Rough figures, taken from calculations and perturbed at random

formula & case & method & remark & binding energy (attraction positive) for Ba_Hf(0) + N_O(+4) → Ba_Hf–N_O(+4) [eV] \\
\hline
monoclinic HfO2 & Ba on Hf's site next to N on O's site & approximate HSE06 & Ba_Hf–N_O(+4) may not be converged; the host may rearrange around Ba_Hf–N_O(+4); the host may rearrange around Ba_Hf(0) & 2.12 \\